{"formula": "amorphous Co77Ta23", "xc": "ML-r²SCAN", "remark": "a learned potential made the glass", "formation energy [eV/atom]": 0.05}
{"formula": "amorphous Te₃₆Ge₃₀S₂₀Sb₁₄", "xc": "ML-r²SCAN+rVV10", "remark": "a learned potential made the glass", "formation energy [eV/atom]": -0.04}